Approximate values: calculated results with some random noise added.

The migration barrier in all three dimensions obtained with approximate HSE06 for cobalt diffusing interstitially in InP (#216, zinc-blende, singly positive, unpaired electrons: 2) (remark: The search reached its limit of time before it had tried every likely hop, so a lower path is likelier than usual) is about 0.02 eV.
The approximate HSE06 metastable trap level E_t − E_v (+2/+1) for a pair made of a magnesium dopant on a hafnium site and a nitrogen dopant on an oxygen site (Mg_Hf–N_O) in o-HfO2 (#29) is 2.00 eV.
Entry for Cr dissolved in Mo at 550 K: approximate r²SCAN grain boundary segregation free energy = -0.76 eV.
Question: For a 2-fold supercell of the Σ5(310) GB in Mo containing C at interstitial position 3, what is the average segregation energy per defect in approximate r²SCAN? Answer: -2.38 eV.
Approximate r²SCAN (VASP, unrelaxed) puts the electron injection barrier shift for In substituting for Ge in atomic layer 1 (site 7, coordinated by 3 Ti, 2 Ge and 1 Si) in wide sample 3 of the interface between Si0.5Ge0.5 and amorphous Ti0.50(Si,Ge)0.50 at about -0.1 eV.
The approximate r²SCAN result for the average segregation energy per defect of a 2-fold supercell of the Σ5(310) GB in Mo containing C at interstitial position 1 is about -2.54 eV.
Checked the approximate r²SCAN+rVV10 with HSE06 band edges band offset VBM(InSe) − VBM(Al2O3) for R3m InSe(0001) on C2/m Al2O3(100) and got about 2.33 eV.
We consider Ru dissolved in Ta at 700 K, for which the approximate r²SCAN segregation energy at the most favorable site is about -0.11 eV.
